Surrogate-model predictions

surrogate HSE predicts that interstitial Cl adjacent to an Ag-on-In substitution in cubic In2O3 has a binding energy (positive if they attract) (Ag_In(+1) + Cl_i(+1) → Ag_In–Cl_i(+2)) of 0.2 eV.
ML-estimated HSE gives interstitial O adjacent to interstitial K in orthorhombic HfO2 (space group Pca21) a binding energy (positive if they attract) (Fermi level at the conduction band's bottom) of -0.01 eV.
surrogate HSE gives a Zr-on-O antisite defect adjacent to a La-on-Zr substitution in monoclinic O2Zr a binding energy (positive if they attract) (La_Zr(-1) + Zr_O(0) → La_Zr–Zr_O(-1)) of 0.68 eV.
surrogate HSE gives a Sb-on-Al substitution adjacent to an O-on-N substitution in AlN a binding energy (positive if they attract) (O_N(+1) + Sb_Al(+2) → O_N–Sb_Al(+3)) of -1.69 eV.
surrogate HSE predicts that interstitial Si adjacent to interstitial F in α-quartz O2Si has a binding energy (positive if they attract) (F_i(-1) + Si_i(-1) → F_i–Si_i(-2)) of -0.32 eV.
estimated HSE gives F on P's site next to Ti on Ga's site in zinc-blende GaP (space group F-43m) a binding energy (positive if they attract) (F_P(0) + Ti_Ga(0) → F_P–Ti_Ga(0)) of 0.85 eV.
ML-HSE predicts that a N-on-As substitution adjacent to a Be-on-Al substitution in AlAs has a binding energy (positive if they attract) (between neutral defects) of 0.05 eV.
ML-HSE gives an Y-on-In substitution adjacent to an Y-on-Ga substitution in monoclinic GaInO4Zn (space group P2/m) (modeled as an ordered alloy) a binding energy (positive if they attract) (Y_Ga(+1) + Y_In(0) → Y_Ga–Y_In(+1)) of 0.09 eV.
ML-predicted HSE gives interstitial Cl adjacent to a Li-on-Sn substitution in α-OSn (space group P4/nmm) a binding energy (positive if they attract) (Li_Sn(-1) + Cl_i(+1) → Li_Sn–Cl_i(0)) of 1.08 eV.
estimated HSE predicts that a Li-on-Si substitution adjacent to a F-on-O substitution in orthorhombic N2OSi2 (space group Cmc21) has a binding energy (positive if they attract) (F_O(-1) + Li_Si(-3) → F_O–Li_Si(-4)) of -0.88 eV.
ML-HSE predicts that Ge on Hf's site next to interstitial H in HfSiO4 (space group I41/amd) has a binding energy (positive if they attract) (Ge_Hf(0) + H_i(+1) → Ge_Hf–H_i(+1)) of 0.47 eV.
surrogate HSE gives a Zr-on-Si substitution adjacent to a Ta-on-Si substitution in β-N4Si3 a binding energy (positive if they attract) (Fermi level at mid-gap) of 0.17 eV.